Rough figures, taken from calculations and perturbed at random

monoclinic HfO2 (P21/c), (C_O + Y_Hf) complex; approximate HSE06; Eb for C_O⁻ + Y_Hf⁻ → (C_O–Y_Hf)²⁻ (isolated defects minus complex) -0.16 eV
4H-SiC, (Mg_Si + Si_C) complex; approximate HSE06; Eb for Mg_Si⁰ + Si_C⁰ → (Mg_Si–Si_C)⁰ (isolated defects minus complex) 1.6 eV